# Machine-learning estimates (not calculations)

## MgRh2Pt (Imma), (105) surface
ML-RPBE results
*OH adsorption energy ΔE from RPBE: -0.20 eV

## monoclinic Bi2F2K2Te3 (C2/m)
ML-r2SCAN+rVV10 results
predicted bandgap energy: 1.12 eV

## trigonal Gd2O2P2VZn (P3m1)
ML-HSE06 results
predicted bandgap energy: 0.67 eV

## trigonal CrDy3K28O34Os7 (P3), at 300 K
ML-r2SCAN results
isotopically pure lattice thermal conductivity: 1.11 W m⁻¹ K⁻¹

## Ge/Si0.21875Ge0.6875Sn0.09375 on Si(110)
ML-HSE06 + spin-orbit coupling results
remark: this method failed a lab check
valence band lineup (Ge measured from Si0.21875Ge0.6875Sn0.09375): 0.02 eV

## (1 0 2)-oriented orthorhombic CoO3Se3Sr2Ta surface (P21212), from the bulk band edges
ML-HSE06 results
E_vac − E_VBM: 5.72 eV

## tetragonal Cs6Os2P6Rh (I41/amd)
ML-r2SCAN+rVV10 results
shear modulus G: 12.1 GPa

## hexagonal indium(III) antimonide (InSb) (P63mc), Zr_{In} center, in the growth that favours it most
ML-r2SCAN+rVV10 with HSE06 band edges results
remark: further charges may be stable
defect formation enthalpy with the Fermi energy at midgap: 1.76 eV

## Fd-3m C(111) on Fm-3m CaO(100)
ML-r2SCAN+rVV10 with HSE06 band edges results
valence band lineup (C measured from CaO): 0.91 eV

## In3Sb5O12 (I-43m)
ML-r2SCAN results
mh*: 5.5 mₑ

## rhombohedral STO (SrTiO3) (R3m), vacancy-mediated oxygen self-diffusion, ion charge: -2, path: the easiest
ML-r2SCAN on a learned potential's paths results
diffusion energy barrier: 0.47 eV

## tetragonal Ba4O10Sn3 (I4/mmm), Hf_{O} center
ML-r2SCAN with HSE06 band edges results
remark: further charges may be stable
trap level Et − Ev (+/0): 3.03 eV

## (1 1 0)-oriented monoclinic B6BiO12Sb surface (P2), from the bulk band edges
ML-HSE06 results
E_vac − E_VBM: 8.03 eV

## trigonal AlAsO6Sn (P-31c), N_{O} center
ML-r2SCAN with HSE06 band edges results
remark: further charges may be stable
acceptor ionization energy (0/−): 2.91 eV

## HfGa2SnWSe10 (P-1), (011) surface, from the bulk band edges
ML-HSE06 results
E_vac − E_VBM: 5.97 eV

## monoclinic K2SSe2Sn (C2/m)
ML-G0W0 with spin-orbit coupling results
predicted bandgap energy: 3.62 eV

## tetragonal BO4V (I41/a)
ML-r2SCAN+rVV10 results
bulk modulus B0: 124 GPa

## BL Cu3S2O6Cl2
ML-r2SCAN+rVV10 results
remark: this method failed a lab check
separation work: 0.252 J/m2

## LaLuxY1−xO3 (x = 0.75)/SrxCa1−xHfO3 (x = 0.5) interface on a (001) KTa0.25Nb0.75O3 substrate
an ML model of a dielectric-dependent hybrid + spin-orbit coupling results
remark: this method failed a lab check
valence band lineup (LaLu0.75Y0.25O3 measured from Sr0.5Ca0.5HfO3): 0.94 eV

## orthorhombic Au3Pt5Sr2 (Cmc21)
ML-r2SCAN results
plasma frequency ωp: 2.76 eV

## (0 1 0)-oriented monoclinic Ir7MnO16 surface (P2/m)
an ML model of the study of adsorption in HSE06+D4 (starting from r2SCAN's structures) results
adsorption energy ΔE_Cl calculated with HSE06+D4: -0.58 eV

## monoclinic calcium orthogermanate (Ca2GeO4) (P21), at 300 K
ML-r2SCAN results
isotopically pure lattice thermal conductivity: 2.40 W m⁻¹ K⁻¹

## monoclinic CsKS4W (P21/m), W_{i} center, in the growth that favours it most
ML-r2SCAN+rVV10 with HSE06 band edges results
remark: further charges may be stable
defect formation enthalpy with the Fermi energy at midgap: 4.01 eV

## orthorhombic Cu2InSc8 (Immm)
ML-r2SCAN results
plasma frequency ωp: 1.77 eV

## orthorhombic NiO7W2 (Pnma), O_{i} center
ML-HSE06 results
remark: further charges may be stable
trap level Et − Ev (+/0): 1.49 eV

## YPt2 on top of BeTe(110)
ML-r2SCAN results
interface energy E_int: 0.22 J/m2

## Pd(111) on B-ended W2B(001)
ML-r2SCAN+rVV10 results
remark: this method failed a lab check
work of interfacial separation per unit area: 4.30 J/m2

## orthorhombic Na2Se2SiTe (Cmc21)
ML-HSE06+D3 results
predicted bandgap energy: 2.80 eV

## monoclinic B3ClF12O2Sr (P21/m)
ML-r2SCAN+rVV10 results
mh*: 28.6 mₑ

## monoclinic PdTe2TlY2 (C2/c)
ML-r2SCAN+U results
shear modulus G: 23.6 GPa

## tetragonal ZrO2(101)/ScAs(100)
ML-r2SCAN+rVV10 results
remark: this method failed a lab check
interface separation energy: 1.27 J/m2

## cubic iron (Fe) (Fm-3m), single molybdenum impurity atom
ML-r2SCAN results
enthalpy of dissolution of the solute from its elemental form: 0.43 eV